{"formula": "VMoPt2", "sg": "#65", "xc": "ML-DFT (r2SCAN)", "direction-averaged coefficient of linear thermal expansion (CLTE) at room temperature [10⁻⁶/K]": 8.2}
{"formula": "interface of GaN with GaN on GaN(0001)", "xc": "ML-HSE06 with spin–orbit coupling", "remark": "this method failed a lab check", "conduction band lineup (second layer measured from the first layer) [eV]": -0.01}
{"formula": "(110)-oriented Li4HfSe4 surface", "sg": "#63", "xc": "ML-r²SCAN+rVV10", "VBM depth below vacuum [eV]": 5.62}
{"formula": "Gd2Y3Sc27O48", "sg": "#148", "xc": "ML-hybrid DFT (HSE06)", "estimated energy band gap [eV]": 5.71}
{"formula": "(001)-oriented LuYCo2C2 surface", "sg": "#47", "xc": "an ML model of the study of adsorption in HSE06+D4 (starting from r²SCAN's structures)", "adsorption energy ΔE_O calculated with HSE06+D4 [eV]": -2.02}
{"formula": "Fm-3m Ag(111) on Fm-3m RbBr(100)", "xc": "ML-r²SCAN+rVV10", "remark": "this method failed a lab check", "work of separation [J/m²]": 0.36}
{"formula": "Cs4Na12SrAgBr19", "sg": "#29", "xc": "ML-r²SCAN+rVV10", "hole effective mass mh* [m_0]": 6.0}
{"formula": "(010)-oriented LaB2O4Br surface", "sg": "#2", "case": "from the bulk band edges", "xc": "ML-hybrid DFT (HSE06)", "VBM depth below vacuum [eV]": 7.94}
{"formula": "K2La15Ag6C2N14", "sg": "#15", "xc": "ML-r²SCAN+rVV10", "bulk modulus B [GPa]": 75}
{"formula": "interface of β-(Al0.75In0.25)2O3 with β-(Al0.625Ga0.375)2O3 on β-Al0.5In0.5GaO3(010)", "xc": "an ML model of a dielectric-dependent hybrid with spin–orbit coupling", "remark": "this method failed a lab check", "conduction band lineup (β-Al1.25Ga0.75O3 measured from β-Al1.5In0.5O3) [eV]": 0.34}
{"formula": "TiN(100)/Ni3S2(10-11) interface", "xc": "ML-r²SCAN+rVV10", "remark": "this method failed a lab check", "work of separation [J/m²]": 1.35}
{"formula": "amorphous silicon-carbon (64 at.% Si and 36 at.% C, 2.342 g/cc)", "xc": "ML-DFT (r2SCAN)", "remark": "a learned potential made the glass", "εs": 15.4}